Estimated by a model fitted to DFT

At the ML-HSE06 level, the complex formed by the Zr vacancy and a S-for-O substitution in monoclinic ZrO2 shows a binding energy of the complex (neutral pair from neutral constituents, positive = bound) of 5.05 eV.

At the ML-predicted HSE06 level, C on Hf's site next to P on Hf's site in monoclinic HfO2 (P21/c) shows a binding energy of the complex (neutral pair from neutral constituents, positive = bound) of 1.39 eV.

According to ML-estimated HSE06, the complex formed by the Li interstitial and a C-for-Mo substitution in 2H-MoS2 (P63/mmc, no. 194) has a binding energy of the complex (neutral pair from neutral constituents, positive = bound) of 1.9 eV.

According to estimated HSE06, the complex formed by a F-for-O substitution and an As-for-O substitution in rutile SnO2 (P42/mnm, no. 136) has a binding energy of the complex (EF at midgap, positive = bound) of 0 eV.

At the ML-HSE06 level, the complex formed by a Si-for-Ga substitution and an As-for-O substitution in beta-Ga2O3 shows a binding energy of the complex (As_O^+ + Si_Ga^+ ⇌ (As_O-Si_Ga)^2+, positive = bound) of -0.48 eV.

According to ML-estimated HSE06, the complex formed by an In-for-C substitution and a Ga-for-Si substitution in 4H-SiC has a binding energy of the complex (neutral pair from neutral constituents, positive = bound) of 1.71 eV.

According to ML-HSE06, the complex formed by the H interstitial and the Be interstitial in fluorite CaF2 has a binding energy of the complex (Be_i^2+ + H_i^+ ⇌ (Be_i-H_i)^3+, positive = bound) of -0.75 eV.

According to ML-estimated HSE06, the complex formed by a Zr-for-Al substitution and an As-for-O substitution in alpha-Al2O3 (R-3c, no. 167) has a binding energy of the complex (As_O^- + Zr_Al^0 ⇌ (As_O-Zr_Al)^-, positive = bound) of 0.58 eV.

At the estimated HSE06 level, the complex formed by the N interstitial and Pt on a lattice site in Si shows a binding energy of the complex (neutral pair from neutral constituents, positive = bound) of 1.47 eV.

According to ML-HSE06, the complex formed by a Re-for-W substitution and a B-for-W substitution in 2H-WS2 (P63/mmc, no. 194) has a binding energy of the complex (B_W^2- + Re_W^0 ⇌ (B_W-Re_W)^2-, positive = bound) of 1.09 eV.

At the ML-HSE06 level, the complex formed by a Li-for-Zn substitution and a Ca-for-Zn substitution in InGaZnO4 (P2/m, no. 10) (ordered alloy phase) shows a binding energy of the complex (EF at the VBM, positive = bound) of 0.25 eV.

According to ML-predicted HSE06, the complex formed by the N interstitial and the Co interstitial in c-In2O3 has a binding energy of the complex (Co_i^2+ + N_i^2+ ⇌ (Co_i-N_i)^4+, positive = bound) of -1.17 eV.

At the ML-HSE06 level, the complex formed by a S-for-O substitution and a K-for-Zn substitution in ZnO shows a binding energy of the complex (neutral pair from neutral constituents, positive = bound) of 0.56 eV.

At the ML-HSE06 level, N on P's site next to Zr on In's site in zinc-blende InP (F-43m) shows a binding energy of the complex (N_P^0 + Zr_In^+ ⇌ (N_P-Zr_In)^+, positive = bound) of 0.06 eV.

According to surrogate HSE06, the complex formed by a Zr-for-Ga substitution and a Mg-for-Ga substitution in GaAs has a binding energy of the complex (neutral pair from neutral constituents, positive = bound) of 1.65 eV.

At the ML-predicted HSE06 level, the complex formed by a P-for-Si substitution and a Ca-for-Si substitution in α-quartz SiO2 (P3221, no. 154) shows a binding energy of the complex (EF at the CBM, positive = bound) of -0.26 eV.

According to ML-estimated HSE06, the complex formed by the H interstitial and a W-for-Ga substitution in GaN has a binding energy of the complex (neutral pair from neutral constituents, positive = bound) of 1.85 eV.

According to ML-predicted HSE06, the complex formed by a Si-for-B substitution and a C-for-N substitution in h-BN has a binding energy of the complex (neutral pair from neutral constituents, positive = bound) of 2.96 eV.

According to ML-HSE06, As on P's site next to interstitial Be in zinc-blende GaP (F-43m) has a binding energy of the complex (As_P^0 + Be_i^0 ⇌ (As_P-Be_i)^0, positive = bound) of 0.23 eV.

At the ML-estimated HSE06 level, the complex formed by the Mn interstitial and a Na-for-Zn substitution in zincblende ZnS (F-43m, no. 216) shows a binding energy of the complex (EF at the CBM, positive = bound) of 0.11 eV.

At the ML-estimated HSE06 level, the complex formed by the H interstitial and a S-for-O substitution in argutite (GeO2) shows a binding energy of the complex (EF at midgap, positive = bound) of 0.15 eV.

At the estimated HSE06 level, the complex formed by a La-for-Al substitution and a Be-for-Al substitution in AlN shows a binding energy of the complex (Be_Al^0 + La_Al^+ ⇌ (Be_Al-La_Al)^+, positive = bound) of 0.89 eV.

According to surrogate HSE06, the complex formed by a Si-for-Zr substitution and a Fe-for-Zr substitution in ordered Hf0.5Zr0.5O2 (Pc, no. 7) (ordered alloy phase) has a binding energy of the complex (EF at midgap, positive = bound) of 0.24 eV.

According to ML-estimated HSE06, the complex formed by the vanadium interstitial and the Be vacancy in wurtzite BeO has a binding energy of the complex (V_Be^2- + vanadium_i^0 ⇌ (V_Be-vanadium_i)^2-, positive = bound) of 1.15 eV.

According to estimated HSE06, Ag on Al's site next to Ag on Al's site in zinc-blende AlAs (F-43m) has a binding energy of the complex (Ag_Al^0 + Ag_Al^+ ⇌ (Ag_Al-Ag_Al)^+, positive = bound) of 0.3 eV.

At the estimated HSE06 level, the complex formed by a Zn-for-Si substitution and an Al-for-Si substitution in β-Si3N4 (P63/m, no. 176) shows a binding energy of the complex (Al_Si^- + Zn_Si^0 ⇌ (Al_Si-Zn_Si)^-, positive = bound) of 0.36 eV.

At the ML-HSE06 level, the complex formed by the H interstitial and Fe on a lattice site in Ge shows a binding energy of the complex (EF at the VBM, positive = bound) of 0.55 eV.

According to ML-predicted HSE06, the complex formed by the N interstitial and Al on a lattice site in C (Fd-3m, no. 227) has a binding energy of the complex (neutral pair from neutral constituents, positive = bound) of 3 eV.

According to ML-estimated HSE06, Y on Sc's site next to interstitial F in cubic Sc2O3 (Ia-3) has a binding energy of the complex (Y_Sc^0 + F_i^0 ⇌ (Y_Sc-F_i)^0, positive = bound) of 0.31 eV.